Estimates for ideal, clean interfaces

At the estimated r²SCAN+rVV10 level, hexagonal iron monostannide (0001)/hexagonal Ti2GaC (0001) shows a work of separation per unit area of 4.3 J/m2.